Surrogate-model predictions

Compound	Symmetry	System	Theory	Remark	Transition level for +2/+1 relative to the VBM [eV]
monoclinic HfO2	P21/c	first-neighbour pair formed by a single B atom replacing Hf and interstitial O	ML-HSE06	shallow levels aren't counted	0.55